crystal, space group, system, method, remark, (+/0) donor level above the valence band [eV]
ZnAl2O4, No. 227, Cr atom occupying a Zn lattice site (Cr_Zn), ML-HSE06, further charges may be stable, 3.44
Ag2MgSiSe4, No. 82, Si-on-Mg antisite defect (Si_Mg), ML-HSE06, further charges may be stable, 1.15
Be2B7Se3N9, No. 81, Se-on-N antisite defect (Se_N), ML-r2SCAN+rVV10 with HSE06 band edges, further charges may be stable, 2.49
BaLa2O4, Fd-3m, N on O's site, ML-r2SCAN with HSE06 band edges, further charges may be stable, 1.44
SrAl4S7, No. 31, S-on-Al antisite defect (S_Al), ML-DD-RSH-CAM, further charges may be stable, 1.61
Bi3SeBr7, No. 156, interstitial Bi (Bi_i), ML-DD-RSH-CAM, further charges may be stable, 2.83
Sc2O3, No. 206, F atom occupying an O lattice site (F_O), ML-HSE06, further charges may be stable, 5.20
InF3, No. 167, F vacancy (V_F), ML-DD-RSH-CAM, further charges may be stable, 8.15
CaHfS3, No. 62, Mn atom occupying a Ca lattice site (Mn_Ca), ML-HSE06, further charges may be stable, 0.31
ScNI, No. 59, interstitial I (I_i), ML-HSE06, further charges may be stable, 0.79
Fr3Ag3As2, R-3m, Fr on Ag's site, ML-r2SCAN+rVV10 with HSE06 band edges, further charges may be stable, 0.38
ZnBeIn4S8, F-43m, Sn on In's site, ML-r2SCAN with HSE06 band edges, further charges may be stable, 1.88
AgInW2O8, No. 13, Cd atom occupying an Ag lattice site (Cd_Ag), ML-r2SCAN with HSE06 band edges, further charges may be stable, 2.90
Cu2CdGe3S8, No. 81, In atom occupying a Cd lattice site (In_Cd), ML-r2SCAN with HSE06 band edges, further charges may be stable, 1.90
LaAsTe, No. 62, O atom occupying an As lattice site (O_As), ML-HSE06, further charges may be stable, 0.06
SrSnSe2, No. 33, Y atom occupying a Sr lattice site (Y_Sr), ML-HSE06, further charges may be stable, 1.35
Al2Si2O7, No. 2, Br atom occupying an O lattice site (Br_O), ML-HSE06, further charges may be stable, 5.73
ordered CdGeSb0.5P1.5, No. 5, In atom occupying a Cd lattice site (In_Cd), ML-HSE06, further charges may be stable, 1.06
InAlO3, No. 194, Sn atom occupying an In lattice site (Sn_In), ML-HSE06, further charges may be stable, 3.99
ZnNiP2S6, No. 5, F atom occupying a S lattice site (F_S), ML-r2SCAN+rVV10 with HSE06 band edges, further charges may be stable, 1.38
KBi2CuS4, No. 36, Sn atom occupying a Bi lattice site (Sn_Bi), ML-DD-RSH-CAM, further charges may be stable, 0.92
AgAsTeO6, No. 163, Sr atom occupying an Ag lattice site (Sr_Ag), ML-HSE06, further charges may be stable, 2.13
NbS3, P-1, As on S's site, ML-HSE06, further charges may be stable, 0.50
AlVSe4, No. 82, vanadium-on-Al antisite defect, ML-r2SCAN with HSE06 band edges, further charges may be stable, 0.48